Estimated by a model fitted to DFT

Q: What does ML-r2SCAN+rVV10 give for the Ge (100)/Na$_{2}$O (111) interface?
A: The interface separation energy is 0.46 J/m^2.

Q: What does ML-r2SCAN+rVV10 give for the WSi$_{2}$ (001)/Au (110) interface?
A: The interface separation energy is 2.77 J/m^2.

Q: What does ML-r2SCAN+rVV10 give for the ZrRu (100)/Nb$_{3}$B$_{2}$ (100) interface?
A: The interface separation energy is 6 J/m^2.

Task: estimate the ML-r2SCAN+rVV10 result for the Pd$_{3}$B (001)/ZnTe (110) interface (remark: this method failed a lab check: work of separation).
Answer: interface separation energy 1.26 J/m^2